Surrogate-model predictions

Formula & Theory & Remark & Work of separation [J/m²] \\
\hline
Fm-3m AcH2(111) on C2/c BiVO4(010) & ML-r2SCAN+rVV10 & this method failed a lab check: work of separation & 1.9 \\
tetragonal MnAl(201) on a fcc Pt(100) substrate & ML-r2SCAN+rVV10 & - & 5.11 \\